Estimates for ideal, clean interfaces

With ML-predicted r2SCAN+rVV10, we obtain for Pb-terminated PbTiO3(100) (tetragonal perovskite type) covered by Os(0001) (remark: this method failed a lab check: a work of adhesion's change between two substrates) a reversible work per unit area to separate the interface into two free surfaces of 1.07 J/m². With ML-predicted r2SCAN+rVV10, we obtain for Ir(111) [Fm-3m] grown on BaSnF6(11-20) [R-3] (remark: this method failed a lab check: work of separation) a work per unit area to separate the interface into two free surfaces of 0.45 J/m². With ML-predicted r2SCAN+rVV10, we obtain for Nb3Se4(10-10) [P63/m] grown on ZrOS(110) [P213] (remark: this method failed a lab check: work of separation) a work per unit area to separate the interface into two free surfaces of 1.09 J/m². Calculations on BaTiO3(100) [P4mm] grown on LiBr(100) [Fm-3m] with ML-predicted r2SCAN+rVV10 yield a work per unit area to separate the interface into two free surfaces of 0.87 J/m².